Output of a DFT surrogate for real and hypothetical materials

orthorhombic PaCr₂B₆ [Fddd, No. 70]
functional: ML-r²SCAN
second-order elastic constant C66: 224.9 GPa

tetragonal Y₃FePd₂ [P4/mmm, No. 123]
functional: ML-r²SCAN
second-order elastic constant C66: 30.4 GPa